Estimates, from a fitted model

Columns: ML-estimated formation enthalpy [eV/atom]; ML-estimated Debye temperature [K]; ML-estimated mean atomic volume [Å³/atom]
In0.9Al0.1 -0.04, 126, 25.0
Zr6Al10O27 -3.6, 712, 10.47
KTaBr7Cl -1.2, 110, 32.7
NiTe0.0267Se0.8633 -0.36, 293, 15.96
La2ZnPbO6 (No. 14) -2.6, 344, 13.54
Cs6Ca3MnH16 -0.40, 221, 20.0
CdFeBiSb2 -0.04, 180, 24.3
Zr3Mn -0.12, 281, 20.2